Surrogate-model predictions

Task: estimate the estimated r2SCAN+rVV10 result for a Ho(0001)/Ti(10-10) stack.
Answer: W_sep 3.24 J/m2

Q: What does estimated r2SCAN+rVV10 give for a ZnGeN₂(010)/CaGeN₂(110) stack?
A: The W_sep is 1.13 J/m2.